Compound & Symmetry & System & Theory & Result \\
\hline
YAuSb & Imm2 & (110) surface & ML-DFT-r2SCAN & vacuum work function 4.07 eV \\
SrAl$_{2}$Te$_{4}$ & Cccm & - & ML-DFT-HSE06 & estimated band gap 2.21 eV \\